Surrogate-model predictions

{"formula": "R-3m Bi2Se3(0001) on R-3m BaSiF6(11-20)", "xc": "estimated r²SCAN+rVV10", "interfacial work of separation [J m-2]": 0.18}
{"formula": "tetragonal CoSn₂(100)/orthorhombic Cr₃C₂(101) interface", "xc": "estimated r²SCAN+rVV10", "interfacial work of separation [J m-2]": 2.53}